# Properties predicted by machine learning for real and hypothetical materials

ML-r2SCAN run on AlN (0001) covered by WGe2 finished: interface energy per unit area = 2.36 J/m2
ML-r2SCAN run on Ge (111) covered by NiAl finished: interface energy per unit area = 1.05 J/m2
ML-r2SCAN run on Cu3Se2 on H-terminated diamond(001) finished: interface energy per unit area = 0.81 J/m2
ML-r2SCAN run on O-terminated diamond (110) covered by CoAl finished: interface energy per unit area = -1.73 J/m2
ML-r2SCAN run on SiGe (110) covered by Ni2Si finished: interface energy per unit area = 1.19 J/m2
ML-r2SCAN run on 4H-SiC (0001) covered by Mg finished: interface energy per unit area = 1.14 J/m2
ML-r2SCAN run on GaAs (110) covered by ZrNi finished: interface energy per unit area = -0.07 J/m2
ML-r2SCAN run on GdSi2 on BeTe(110) finished: interface energy per unit area = -0.41 J/m2
ML-r2SCAN run on TiNi on 4H-SiC(000-1) finished: interface energy per unit area = 1.15 J/m2
ML-r2SCAN run on ZnO (000-1) covered by Yb3Ge5 finished: interface energy per unit area = -2.47 J/m2
ML-r2SCAN run on 3C-SiC (110) covered by VRh finished: interface energy per unit area = 1.55 J/m2
ML-r2SCAN run on SiGe (100) covered by CoPt finished: interface energy per unit area = -0.91 J/m2
ML-r2SCAN run on AlGaN2 (0001) covered by Hf2Ga finished: interface energy per unit area = -1.18 J/m2
ML-r2SCAN run on AlGaN2 (10-10) covered by TiSe finished: interface energy per unit area = 0.51 J/m2
ML-r2SCAN run on 3C-SiC (100) covered by LaC2 finished: interface energy per unit area = 1.58 J/m2
ML-r2SCAN run on GaSb (110) covered by TaB2 finished: interface energy per unit area = 1.30 J/m2